Properties predicted by machine learning (not first-principles results)

Cs5K2Ag8V5O20 [C2, monoclinic] was studied in ML-r²SCAN+rVV10, without spin-orbit coupling, averaged at 300 K, over all directions, where its average hole effective mass equals 2.30 m₀.

Within ML-DFT (r2SCAN), Ac2Ga2Sb2Pt2O15 [P-1] is found to have a hole effective mass mh* of 3.23 m₀.

Fr2NaAlF6 [R-3m, rhombohedral] was studied in ML-DFT (r2SCAN), where its hole effective mass mh* equals 15.6 m₀.

ZnH17C8Se2N9O12 [P-1] was studied in ML-r²SCAN+rVV10, where its hole effective mass mh* equals 9.9 m₀.

Cs6InSb3 [Pmn21, orthorhombic] was studied in ML-r²SCAN+rVV10, where its hole effective mass mh* equals 2.37 m₀.

Rb2Np4TcH4Br7Cl7 [P-1, triclinic] was studied in ML-r²SCAN+rVV10, where its hole effective mass mh* equals 25.7 m₀.

Within ML-r²SCAN+U+rVV10, La8Cu7O19 [P-1, triclinic] is found to have a hole effective mass mh* of 1.80 m₀.

Within ML-r²SCAN+U, Ba8CoV6O24 [P-3m1, trigonal] is found to have a hole effective mass mh* of 13.5 m₀.

Na2TlAgCl6 [R3, rhombohedral] was studied in ML-r²SCAN+rVV10, where its hole effective mass mh* equals 3.04 m₀.

SrCa2PbBr8 [P2/m, monoclinic] was studied in ML-r²SCAN+rVV10, where its hole effective mass mh* equals 1.54 m₀.

Within ML-r²SCAN+rVV10, Rb5H3Cl2 [C2/m, monoclinic] is found to have a hole effective mass mh* of 8.2 m₀.

Within ML-r²SCAN+U, Ba2Ca2Ge3TiO12 [Pm, monoclinic] is found to have a hole effective mass mh* of 2.98 m₀.

Rb3AsS4 [P-3] was studied in ML-r²SCAN+rVV10, where its hole effective mass mh* equals 4.2 m₀.

Within ML-r²SCAN+rVV10, ZnRh2SiS6 [I41/amd, tetragonal] is found to have a hole effective mass mh* of 1.90 m₀.

Within ML-r²SCAN, averaged at 300 K, over all directions, SrSn(BiO3)2 [R-3, rhombohedral] is found to have an average hole effective mass of 4.6 m₀.

Within ML-r²SCAN+rVV10, Ba3Ca3SnS8 [R-3m, rhombohedral] is found to have a hole effective mass mh* of 1.20 m₀.

Ba2Zn2As2PO3 [P-1, triclinic] was studied in ML-r²SCAN+rVV10, where its hole effective mass mh* equals 0.73 m₀.

Within ML-r²SCAN+rVV10, BPF6 [Cm, monoclinic] is found to have a hole effective mass mh* of 5.6 m₀.

KAsClF3 [P-1, triclinic] was studied in ML-DFT (r2SCAN), where its hole effective mass mh* equals 9.0 m₀.

NiSn(NbO4)2 [Cmcm, orthorhombic] was studied in ML-r²SCAN+U, where its hole effective mass mh* equals 2.43 m₀.

Ba3Np2PuO9 [C2/m, monoclinic] was studied in ML-DFT (r2SCAN), where its hole effective mass mh* equals 8.1 m₀.

TlTc(SO4)2 [R-3, rhombohedral] was studied in ML-DFT (r2SCAN), where its hole effective mass mh* equals 9.9 m₀.

Within ML-DFT (r2SCAN), Au6Fe2SnS8 [P-4m2, tetragonal] is found to have a hole effective mass mh* of 1.10 m₀.

Pd5V3O12Cl [P-1, triclinic] was studied in ML-DFT (r2SCAN), where its hole effective mass mh* equals 3.5 m₀.